Predictions of a model fitted to DFT (not calculations)

With ML-r²SCAN, we obtain for Mn4Pd5In (Pmmm) a Drude plasma energy ħΩ_p of 2.86 eV.
Calculations on the Ce(111)/scheelite-structured LiYF₄(112) interface with ML-r2SCAN+rVV10 (remark: this method failed a lab check) yield a work of separation of 0.74 J/m^2.
Calculations on La₆AgSnGe₃As₂Se₉ (I4/mmm, No. 139) with ML-r2SCAN+rVV10 yield a formation energy per atom of -1.50 eV atom⁻¹.
With ML-r²SCAN, we obtain for crystalline Ti₃MnN₄ deposited on amorphous Al₂O₃ (remark: a learned potential made the glass; this method failed a lab check) an effective work function of the metal on the dielectric of 3.60 eV.
Calculations on K₂LiSrBr₅ (Cmc2₁, No. 36) with ML-r2SCAN+rVV10 yield a formation energy per atom of -2.09 eV atom⁻¹.
Calculations on NbPt₂/Si(110) with ML-r²SCAN yield an interface energy per unit area of -0.13 J/m^2.
With ML-r2SCAN+rVV10, we obtain for glassy TeO₂-Ga₂O₃-Lu₂O₃-WO₃ (molar ratio 63:12.3:11.1:13.6) (remark: a learned potential made the glass) a formation energy of -1.87 eV atom⁻¹.
Calculations on the (101̄) face of Tl₂SiTa₂WO₁₁ (C2/c, No. 15) with ML-r²SCAN yield an ionization energy of 6.49 eV.
Calculations on the a-SiO₂/a-HfO₂ interface with Ac–Rb oxide interlayer (cation ratio 50:50) with ML-r²SCAN (remark: a learned potential made the glass; this method failed a lab check; the HfO2 is largely crystalline) yield a ΔVT of -1.340 V.
With ML-r2SCAN+rVV10, we obtain for glassy Mg₀.₅₂Si₀.₄₈O₁.₁₇N₀.₂₁ (remark: a learned potential made the glass) an elastic modulus of 117 GPa.
With ML-GGA-PBEsol, we obtain for the (110) face of elpasolite-type (NH₄)₂NaGaF₆ a γ_surf of 0.31 J/m^2.
Calculations on the (001) face of Sc₅Sb₂P (Pnma, No. 62) with ML-r²SCAN yield a γ_surf of 1.14 J/m^2.
With ML-r2SCAN with HSE06 band edges, we obtain for As on S's site in Al2S3 (I41/amd) (in the growth that favours it most) (remark: further charges may be stable) a defect formation enthalpy with the Fermi energy at midgap of 1.15 eV.
With ML-r²SCAN, we obtain for YbPdF₂ (Cmcm, No. 63) a formation energy per atom of -2.84 eV atom⁻¹.
Calculations on the Ru(0001)/wurtzite-structured GaN(101̄0) interface with ML-r2SCAN+rVV10 (remark: this method failed a lab check) yield a work of separation of 2.53 J/m^2.
With ML-r²SCAN, we obtain for Sr₃Mg₅Zn₆ (Immm, No. 71) a Drude plasma energy ħΩ_p of 4.07 eV.